Estimated by a model fitted to DFT

Formula & Symmetry & Case & Method & Migration barrier [eV] \\
\hline
ZrO2 & P21/c & As migration by the vacancy mechanism, monoclinic, on O's site, paired with a vacancy of O, charge +1 & surrogate r²SCAN & 2.52 \\
ZnSe & - & migration of the Hf interstitial, +2 charge state & surrogate r²SCAN & 1.39 \\